Ag2PS3 in P21/c was studied in ML-r2SCAN, where its electronic part of the relative permittivity (εel) equals 6.46.

Within ML-r2SCAN, HgBe2S3 in Cc, no. 9 is found to have a r2SCAN electronic dielectric constant of 6.10.

Within ML-r2SCAN, CaAl2Se4 in I422, no. 97 is found to have a r2SCAN electronic dielectric constant of 5.41.

BaTa2S4 in Pbcm, no. 57 was studied in ML-r2SCAN and r2SCAN+rVV10, where its electronic part of the relative permittivity (εel) equals 10.5.

Within ML-PBEsol+U, on the structure from r2SCAN+rVV10, HgGa4Sb4Te in Cm is found to have an electronic part of the relative permittivity (εel) of 17.0.

Y3BiTe6 in C2/m, no. 12 was studied in ML-r2SCAN, where its electronic part of the relative permittivity (εel) equals 9.6.

Li3VTe4 in P-43m, no. 215 was studied in ML-r2SCAN and r2SCAN+rVV10, where its electronic part of the relative permittivity (εel) equals 4.92.

Within ML-HSE06, AgPdPS3 in Cc, no. 9 is found to have an electronic part of the relative permittivity (εel) of 7.79.